Estimates for ideal, clean interfaces

formula & functional & remark & result \\
\hline
Pm-3m KHgF3(100) on F-43m GaN(110) & ML-predicted r2SCAN+rVV10 & - & ideal work of separation (W$_{sep}$) 2.7 J/m² \\
cubic TbHg (100) with a tetragonal PdHg (111) overlayer & ML-predicted r2SCAN+rVV10 & - & ideal work of separation (W$_{sep}$) 3.19 J/m² \\
Pb(111) on CaF2(110) (fluorite structure) & ML-predicted r2SCAN+rVV10 & this method failed a lab check: a work of adhesion's change between two substrates & separation work 0.33 J/m² \\
Fddd Ag2SeO4(001) on Immm RbO(001) & ML-predicted r2SCAN+rVV10 & - & ideal work of separation (W$_{sep}$) 0.5 J/m² \\
Pm-3n Nb3Pt(111) on Fm-3m Cu(110) & ML-predicted r2SCAN+rVV10 & - & ideal work of separation (W$_{sep}$) 4.17 J/m² \\
half-Heusler YPtSb (100) with a cubic NbN (100) overlayer & ML-predicted r2SCAN+rVV10 & this method failed a lab check: work of separation & ideal work of separation (W$_{sep}$) 1.28 J/m² \\
Pd(111) on TaB(111) (CrB structure) & ML-predicted r2SCAN+rVV10 & this method has passed no lab check, and failed one on pairs that react & separation work 4.55 J/m² \\
Ta(110) on B-ended ZrB2(0001) (aluminium diboride structure) & ML-predicted r2SCAN+rVV10 & this method has passed no lab check, and failed one on pairs that react & separation work 7.47 J/m² \\
Ir(001) on Sn-ended CaSnO3(010) (orthorhombic perovskite structure) & ML-predicted r2SCAN+rVV10 & this method failed a lab check: a work of adhesion's change between two substrates & separation work 2.59 J/m² \\
monoclinic V$_{2}$O$_{5}$ (001) with a tetragonal CdZnTe$_{2}$ (112) [zincblende (110)] overlayer & ML-predicted r2SCAN+rVV10 & - & ideal work of separation (W$_{sep}$) 0.47 J/m² \\
Im-3m Li(100) on P63/mmc Ti(10-11) & ML-predicted r2SCAN+rVV10 & - & ideal work of separation (W$_{sep}$) 1.76 J/m² \\
cubic CdS (110) with a cubic Laves phase ZrW$_{2}$ (100) overlayer & ML-predicted r2SCAN+rVV10 & this method failed a lab check: work of separation & ideal work of separation (W$_{sep}$) 2.58 J/m² \\
F-43m ZnSe(110) on Fm-3m Mg2Sn(110) & ML-predicted r2SCAN+rVV10 & - & ideal work of separation (W$_{sep}$) 0.51 J/m² \\
kesterite Cu$_{2}$ZnGeTe$_{4}$ (001) with a cubic BaNbO$_{3}$ (100) overlayer & ML-predicted r2SCAN+rVV10 & this method failed a lab check: work of separation & ideal work of separation (W$_{sep}$) 1.62 J/m² \\
cubic TaC (100) with an orthorhombic Nb$_{2}$C (100) overlayer & ML-predicted r2SCAN+rVV10 & - & ideal work of separation (W$_{sep}$) 3.33 J/m² \\
hcp Lu (0001) with a cubic Ti$_{2}$C (111) overlayer & ML-predicted r2SCAN+rVV10 & - & ideal work of separation (W$_{sep}$) 3.85 J/m² \\
1:2 ordered perovskite Ba$_{3}$MgNb$_{2}$O$_{9}$ (11$\bar{2}$0) with a cubic Laves phase YNi$_{2}$ (110) overlayer & ML-predicted r2SCAN+rVV10 & this method failed a lab check: work of separation & ideal work of separation (W$_{sep}$) 1.88 J/m² \\
trigonal SiO$_{2}$ (01$\bar{1}$1) with an orthorhombic TaNi$_{3}$ (100) overlayer & ML-predicted r2SCAN+rVV10 & this method failed a lab check: work of separation & ideal work of separation (W$_{sep}$) 2.26 J/m² \\
rhombohedral KLaO$_{2}$ (10$\bar{1}$4) with a rhombohedral LiPb (10$\bar{1}$1) overlayer & ML-predicted r2SCAN+rVV10 & this method failed a lab check: work of separation & ideal work of separation (W$_{sep}$) 0.65 J/m² \\
hexagonal WSe$_{2}$ (0001) with an α-Ga (001) overlayer & ML-predicted r2SCAN+rVV10 & this method failed a lab check: work of separation & ideal work of separation (W$_{sep}$) 0.44 J/m² \\
half-Heusler YPtSb (110) with a hexagonal Ti (10$\bar{1}$0) overlayer & ML-predicted r2SCAN+rVV10 & this method failed a lab check: work of separation & ideal work of separation (W$_{sep}$) 2.93 J/m² \\
hexagonal Tm (0001) with a monoclinic TaSb$_{2}$ (10$\bar{1}$) overlayer & ML-predicted r2SCAN+rVV10 & - & ideal work of separation (W$_{sep}$) 2.52 J/m² \\
trigonal SiO$_{2}$ (10$\bar{1}$0) with an orthorhombic Ti$_{9}$Se$_{2}$ (100) overlayer & ML-predicted r2SCAN+rVV10 & this method failed a lab check: work of separation & ideal work of separation (W$_{sep}$) 3.43 J/m² \\
fluorite-type PtIn$_{2}$ (111) with a hexagonal Hf$_{5}$Si$_{3}$ (0001) overlayer & ML-predicted r2SCAN+rVV10 & - & ideal work of separation (W$_{sep}$) 3.45 J/m² \\
monoclinic SrGeO$_{3}$ (10$\bar{1}$) with a cubic PbSe (111) overlayer & ML-predicted r2SCAN+rVV10 & - & ideal work of separation (W$_{sep}$) 0.43 J/m² \\
Fm-3m HfC(100) on P3121 Te(10-10) & ML-predicted r2SCAN+rVV10 & this method failed a lab check: work of separation & ideal work of separation (W$_{sep}$) 0.83 J/m² \\
orthorhombic CrB (111) with a monoclinic Ta$_{2}$Se$_{3}$ (10$\bar{1}$) overlayer & ML-predicted r2SCAN+rVV10 & - & ideal work of separation (W$_{sep}$) 1.03 J/m² \\
rhombohedral Ti$_{2}$O$_{3}$ (0001) with a hexagonal TiB$_{2}$ (0001) overlayer & ML-predicted r2SCAN+rVV10 & - & ideal work of separation (W$_{sep}$) 3.71 J/m² \\
Pm-3n Nb3Ge(110) on Cmcm La3TaO7(100) & ML-predicted r2SCAN+rVV10 & this method failed a lab check: work of separation & ideal work of separation (W$_{sep}$) 1.87 J/m² \\
trigonal MgCl$_{2}$ (0001) with a cubic Rb$_{2}$Se (111) overlayer & ML-predicted r2SCAN+rVV10 & - & ideal work of separation (W$_{sep}$) 0.15 J/m² \\
orthorhombic Pd$_{3}$S (111) with a body-centered tetragonal In (001) overlayer & ML-predicted r2SCAN+rVV10 & - & ideal work of separation (W$_{sep}$) 2.86 J/m² \\
monoclinic Cu$_{2}$SnS$_{3}$ (010) with a cubic PtSn$_{2}$ (111) overlayer & ML-predicted r2SCAN+rVV10 & this method failed a lab check: work of separation & ideal work of separation (W$_{sep}$) 0.93 J/m² \\